crystal; functional; remark; n-type barrier height [eV]
monolayer MoS2 on Rh(100); ML-r2SCAN+rVV10 with HSE06 band edges; this method failed a lab check; 0.89
1L bismuth oxychloride contacted by platinum(111); ML-r2SCAN+rVV10 with HSE06 band edges; this method failed a lab check; 0.49
1L hafnium disulfide contacted by niobium diselenide; ML-r2SCAN+rVV10 with HSE06 band edges; this method failed a lab check; 0.83
1L WSi2N4 contacted by zirconium silicon telluride; ML-r2SCAN+rVV10 with HSE06 band edges; this method failed a lab check; 1.90
1L platinum disulfide contacted by molybdenum(110); ML-r2SCAN+rVV10 with HSE06 band edges; this method failed a lab check; 1.30
1L platinum disulfide contacted by niobium diselenide; ML-r2SCAN+rVV10 with HSE06 band edges; this method failed a lab check; 1.40
1L bismuth oxychloride contacted by yttrium(0001); ML-r2SCAN+rVV10 with HSE06 band edges; this method failed a lab check; 0.33
1L lead iodide contacted by rhodium(100); ML-r2SCAN+rVV10 with HSE06 band edges; this method failed a lab check; 1.19
1L gallium telluride contacted by niobium nitride (100); ML-r2SCAN+rVV10 with HSE06 band edges; this method failed a lab check; 0.28
1L tin disulfide contacted by rhodium(100); ML-r2SCAN+rVV10 with HSE06 band edges; this method failed a lab check; 0.68
1L gallium telluride contacted by titanium(10-11); ML-r2SCAN+rVV10 with HSE06 band edges; this method failed a lab check; 0.97
1L bismuth oxybromide contacted by titanium disulfide; ML-r2SCAN+rVV10 with HSE06 band edges; this method failed a lab check; 1.07
1L hafnium disulfide contacted by magnesium(10-10); ML-r2SCAN+rVV10 with HSE06 band edges; this method failed a lab check; 0.25
1L germanium selenide contacted by tantalum carbide (100); ML-r2SCAN+rVV10 with HSE06 band edges; this method failed a lab check; 0.44
1L palladium diselenide contacted by silver(100); ML-r2SCAN+rVV10 with HSE06 band edges; this method failed a lab check; 0.68